Neither calculated nor measured, every value below is a machine-learned model's estimate of what the named method would find. Some random noise has been added.

We report the ML-predicted HSE06 complex binding energy (sum of the two neutral formation energies minus that of the neutral pair) for the S_i defect and one Zn atom in place of a host Si atom on neighbouring sites in SiGe, ordered as zinc blende (the real alloy is random) as 1.16 eV.
The entry for Cl at an interstitial site adjacent to Pd occupying one Al site in AlAs (F-43m) records the ML-predicted HSE06 defect-pair binding energy (all species neutral, positive for attraction) as about 0.9 eV.
If ML-predicted r2SCAN is used for one Mg atom in place of a host Si atom at an interface site in the Cr3Si/SiGe(001) stack (remark: an idealized interface), the resulting dopant segregation energy (best interface site relative to the semiconductor interior, negative if the interface is preferred) is about -2.30 eV.
The work of separation (relaxed separated slabs minus the joined interface, per unit area, with the impurity on its preferred side) for a layer of Pd(111) on a substrate of Si3N4(10-10) (β-silicon nitride structure) with a sheet density of 9.1e14 B atoms per cm² sandwiched between them (remark: this method failed its lab check), according to ML-predicted r2SCAN+rVV10, is 2.92 J/m².
The value we adopt for the ML-predicted r2SCAN+rVV10 work of separation of Ta(110) in contact with ZrO2(101) (tetragonal zirconia structure) across an interface containing Zr at a dose of 2.9e14 cm^-2 (remark: this method failed a lab check: a work of adhesion's change between two substrates) is about 1.12 J/m².
The entry for the first-neighbour pair formed by a single Fe interstitial and one Al atom in place of a host Ge atom in SiGe, ordered as zinc blende (the real alloy is random) records the ML-predicted HSE06 neutral complex binding energy as about 1.5 eV.
This section concerns the Ta(110)/YTaO4(010) (M′-fergusonite structure) interface with a sheet density of 6.5e14 C atoms per cm² (remark: this method failed a lab check: a work of adhesion's change between two substrates), whose relaxed work of separation (cost per unit area of detaching the film, with the impurity on the more favourable face) in ML-predicted r2SCAN+rVV10 is about 0.4 J/m2.
Note on N occupying one C site paired with Sc occupying one Si site at nearest-neighbour distance in SiC (P63mc): binding energy (separated minus paired, all defects neutral) with ML-predicted HSE06 is 3.57 eV.
